Estimated by a model fitted to DFT

compound; method; remark; work of separation [J/m²]
SiSe₂(010) (Ibam)/KF(100) (Fm3̄m); ML-r2SCAN+rVV10; -; 0.15
MoO₂(100) (P4₂/mnm)/CsPbF₃(110) (Pm3̄m); ML-r2SCAN+rVV10; this method failed a lab check: work of separation; 0.87
Cu3Au(111) on ZrSiO4(101) (zircon structure); ML-r2SCAN+rVV10; this method failed a lab check: a work of adhesion's change between two substrates; 1.05
PaN(111) (Fm3̄m)/Ti₂O(011̄1) (P3̄m1); ML-r2SCAN+rVV10; -; 2.8
MgAu(100) (Pm3̄m)/CdGeAs₂(110) (I4̄2d); ML-r2SCAN+rVV10; this method failed a lab check: work of separation; 1.49
MgAu(110) (Pm3̄m)/RbTbSe₂(101̄1) (R3̄m); ML-r2SCAN+rVV10; this method failed a lab check: work of separation; 0.52
CoGe(001) (C2/m)/PdCoO₂(0001) (R3̄m); ML-r2SCAN+rVV10; -; 4.27
Au(111)/calcium hexaboride-structured YB₆(111) interface; ML-r2SCAN+rVV10; this method has passed no lab check, and failed one on pairs that react; 1.53